Estimated by a model fitted to DFT

{"compound": "baddeleyite-type hafnium dioxide", "system": "Be(i)-Ca(Hf) associate", "method": "ML-predicted HSE06", "association energy (> 0 is attractive) for (Ca(Hf)–Be(i))′′ formed from Ca(Hf)′′ + Be(i)× [eV]": 0.34}